Learned estimates of DFT results for materials that may not exist (not simulated directly):

orthorhombic Sc$_{2}$AlSi$_{2}$ [Immm] / ML-r2SCAN / plasma frequency: 4.23 eV
Sc6Zn15Sn3SbOs [Cmcm] / ML-r2SCAN / plasma frequency: 2.45 eV
orthorhombic Sc$_{4}$SnGeC [Cmcm] / ML-r2SCAN / plasma frequency: 1.06 eV
rhombohedral Rb$_{3}$Hf$_{2}$Ti$_{4}$Ag$_{9}$ [R3m] / ML-r2SCAN / plasma frequency: 2.05 eV
monoclinic Ti$_{3}$In$_{2}$Ge$_{2}$ [C2/m] / ML-r2SCAN / plasma frequency: 2.36 eV
orthorhombic NdCr$_{2}$B$_{6}$ [Immm] / ML-r2SCAN / plasma frequency: 3.05 eV
tetragonal Ca$_{2}$Mn$_{2}$Al$_{10}$Ga$_{3}$Au [P-4m2] / ML-r2SCAN / plasma frequency: 3.06 eV
tetragonal Ca$_{4}$PdPt$_{3}$ [P4/mmm] / ML-r2SCAN / plasma frequency: 3.40 eV
cubic YNi$_{2}$Mn [Fm-3m] / ML-r2SCAN / plasma frequency: 5.05 eV
orthorhombic Y$_{5}$Ga$_{3}$Cu$_{2}$Sn$_{4}$Ir$_{2}$ [Amm2] / ML-r2SCAN / plasma frequency: 2.86 eV
monoclinic SnSb$_{4}$As$_{3}$ [Pm] / ML-r2SCAN / plasma frequency: 3.52 eV
SrRhLa [P-62m] / ML-r2SCAN / plasma frequency: 2.11 eV
monoclinic Sc$_{5}$Te$_{2}$ [C2/c] / ML-r2SCAN / plasma frequency: 1.44 eV
rhombohedral LiInGaGeSb [R3m] / ML-r2SCAN+rVV10 / plasma frequency: 0.85 eV
hexagonal Ta$_{3}$Mn$_{2}$Ga$_{2}$Fe$_{3}$Rh$_{2}$ [P-62m] / ML-r2SCAN / plasma frequency: 1.96 eV
orthorhombic Mn$_{2}$NaS [Fdd2] / ML-r2SCAN / plasma energy in r2SCAN: 1.28 eV
Zr2V2SnGe [P4mm] / ML-r2SCAN / plasma frequency: 2.89 eV
orthorhombic BaNi$_{2}$In$_{3}$ [Cmcm] / ML-r2SCAN / plasma frequency: 2.91 eV
tetragonal CaZrPt$_{3}$Au$_{3}$ [P4/mmm] / ML-r2SCAN / plasma frequency: 4.31 eV
cubic PtOs$_{3}$Si$_{4}$ [Im-3m] / ML-r2SCAN / plasma energy in r2SCAN: 5.35 eV
MgNbGaIn [Pmmm] / ML-r2SCAN / plasma frequency: 4.56 eV
orthorhombic Ca$_{2}$Hg$_{3}$Al$_{5}$ [Pccm] / ML-r2SCAN / plasma frequency: 3.82 eV
monoclinic Y$_{6}$SbP$_{2}$Se$_{3}$ [C2/m] / ML-r2SCAN / plasma frequency: 3.68 eV
Ba2RuAgN [P4/mmm] / ML-r2SCAN / plasma frequency: 4.19 eV
tetragonal ordered RuAl$_{0.5}$Ga$_{0.5}$ [P4/mmm] / ML-r2SCAN / plasma frequency: 7.20 eV
hexagonal Zr$_{10}$Sn$_{5}$Bi$_{3}$ [P-62m] / ML-r2SCAN+rVV10 / plasma frequency: 2.17 eV
cubic Cu$_{7}$Si [Fm-3m] / ML-r2SCAN / plasma frequency: 6.56 eV
cubic PdBi$_{2}$ [Pa-3] / ML-r2SCAN / plasma frequency: 3.93 eV
Ba2Sr5Ca5 [C2/m] / ML-r2SCAN / plasma frequency: 1.89 eV
hexagonal Nb$_{9}$Se$_{2}$S$_{4}$ [P6$_{3}$/mmc] / an ML model of the bands' velocities (r2SCAN, with PBEsol's spin-orbit correction) / plasma energy in r2SCAN: 2.52 eV
tetragonal Sc$_{3}$ZrCu$_{2}$ [P4mm] / ML-r2SCAN / plasma frequency: 3.13 eV
triclinic RhNb$_{4}$Se$_{8}$ [P-1] / ML-r2SCAN / plasma frequency: 1.76 eV